Estimates, from a fitted model

compound | ML-estimated thermal conductivity k [W/(m K)]
GaSb0.03As0.97 | 21
MgAs3O8 (C2/c, monoclinic) | 6.1
ScSiTe3 | 1.8
SnNiMn | 25
RhMgSb | 28
BaLi2S2 | 2.5
Bi2FeSe4 | 1.2
Cs0.75Li0.25F | 0.64
Au2Bi3 | 18
Tl9InTe6 | 0.38
Li2ZrSeO6 | 3.6
Te0.96Se0.04 | 1.4
Y3NaGe2O8F2 | 2.3
ErOBr | 3.7
Zr0.9Ti0.1CoSb | 12
V3.97Cr0.03SiSb2 | 3.4
Nb4CsI11 | 0.9
Cd3Al2Te6 | 1.2
TlAsS1.97Se0.03 | 0.73
HfSi2Rh | 10
Bi2Cs3F9 | 0.57
LiNbOCl4 | 0.9
AlSiTe3 (P-3, trigonal) | 1.3
Ag2InAlTe4 | 1.0